Predictions of a model fitted to DFT for known or invented materials:

With ML-r²SCAN, we obtain for a neutral N vacancy in ZnCo2LaN (#63) (N-rich) a defect formation energy of 2.83 eV. With ML-r²SCAN, we obtain for a neutral Ca vacancy in Zn2NaCa2P3 (#194) (Ca-rich) a defect formation energy of 4.05 eV. Calculations on a neutral O vacancy in TiPdHgBaO6 (#2) (O-rich) with ML-r²SCAN yield a defect formation energy of 1.54 eV. With ML-r²SCAN, we obtain for a neutral Sr vacancy in SrSnP2O8 (#12) (Sr-rich) a defect formation energy of 12.28 eV.